Within ML-r²SCAN, a film of crystalline TiFeN<sub>2</sub> on amorphous HfO<sub>2</sub>, with 2 O/nm² at the interface (remark: a learned potential made the glass) is found to have a work per unit area to separate the interface without relaxation of 3.2 J m-2. Within ML-r²SCAN, the (213) surface of tetragonal Dy<sub>2</sub>SnTe (No. 141) is found to have an electron work function of 3.8 eV. orthorhombic Sr<sub>2</sub>ZnSi<sub>3</sub> (No. 69) was studied in ML-r²SCAN, where its elastic shear modulus equals 49 GPa. amorphous B<sub>0.42</sub>Al<sub>0.38</sub>Zr<sub>0.1</sub>W<sub>0.1</sub>O<sub>1.7</sub> was studied in ML-r²SCAN (remark: a learned potential made the glass), where its static dielectric constant equals 7.2. Within ML-r²SCAN, the Mo host with In solute at T = 400 K is found to have a grain boundary segregation free energy of -1.0 eV. amorphous Si84B11C5 was studied in ML-r²SCAN (remark: a learned potential made the glass), where its formation energy per atom (E<sub>form</sub>) equals 0.3 eV per atom. Within ML-r²SCAN, monoclinic K<sub>2</sub>Ga<sub>2</sub>H<sub>2</sub>O<sub>3</sub> (No. 12) is found to have a hole eff. mass of 4 m₀. Within ML-HSE, monoclinic Ca<sub>2</sub>Y<sub>15</sub>Cu<sub>5</sub>Ge<sub>3</sub>Se<sub>35</sub> (No. 5) is found to have an estimated band-gap energy of 1.2 eV.